# Values estimated by a neural network for real and hypothetical materials (not calculations)

BaV2O6 (space group C2); ML-r2SCAN+U and HSE06; total (electronic + ionic) dielectric constant 10.5
In₃CH₃F₈ (space group No. 8); ML-DFT-r2SCAN; formation energy per atom -1.92 eV per atom
glassy Si₀.₆₉Sn₀.₁₆Ga₀.₁₅O₁.₉₂₅; ML-r2SCAN+rVV10 (remark: a learned potential made the glass); mass density (ρ) 3.13 g/cc
Ge with a B₂Si₂O₇ overlayer; ML-r2SCAN with hybrid band edges (remark: a learned potential made the glass; this method failed a lab check); CBO (insulator − the semiconductor) 4.77 eV
LuHf₂O₅(110) (space group No. 55); ML-DFT-r2SCAN; surface energy per unit area 1.23 J m-2
orthorhombic LaGaO₃ (100)/SiO₂ (100) (P4₁2₁2) stack, fit 2; ML-r2SCAN+rVV10 with HSE06 band edges; VBO (film − the substrate) 1.47 eV
TbB₃O₆(010) (space group No. 5); ML-DFT-r2SCAN (remark: 4f levels left out); valence band maximum below the vacuum level 7.30 eV
Ca₅GeP₂ (space group No. 62), Ca_P–P_Ca double antisite, charge: 0; ML-DFT-r2SCAN; formation energy of a close antisite pair 5.44 eV
C₉H₆FNO₂ (space group No. 14); ML-DFT-HSE06; predicted E_gap 3.48 eV
amorphous Co61Ga39 oxide; ML-r2SCAN with HSE06's shift (remark: a learned potential made the glass; this method failed a lab check); predicted Tauc band gap 3.77 eV
melt-quenched amorphous Al₀.₅₁Co₀.₁₇P₀.₁₂C₀.₂; ML-DFT-r2SCAN (remark: a learned potential made the glass); mass density (ρ) 4.08 g/cc
cubic PrPt₂ (111) deposited on tetragonal CaMoO₄ (112); ML-r2SCAN+rVV10 with HSE06 band edges (remark: this method failed a lab check; 4f levels left out); φBn 0.44 eV